* Li₂CaLuZnAlAs₄ (Pc): ML-r2SCAN bulk modulus 61 GPa
* AgAuZn (Ama2): ML-r2SCAN+rVV10 bulk modulus 130 GPa